A fitted model's guesses for real and hypothetical materials (not calculations)

According to ML-r2SCAN, tetragonal AlRuO4 (aluminum ruthenium oxide) (space group P-421m) has a predicted band gap of 0.3 eV.
At the ML-r2SCAN+rVV10 level, BL AlSiTe3 (remark: this method failed a lab check) shows a work of separation of 0.25 J/m².
According to ML-r2SCAN+rVV10, glassy niobium-aluminum-silicon-tellurium (14 at.% Nb, 10 at.% Al, 20 at.% Si and 56 at.% Te) (remark: a learned potential made the glass) has a density of 4.7 g/cm³.
According to ML-r2SCAN with HSE06 band edges, Cr3Ga on α-Ga2O3(11-20) (remark: this method failed a lab check) has an electron barrier of 0.6 eV.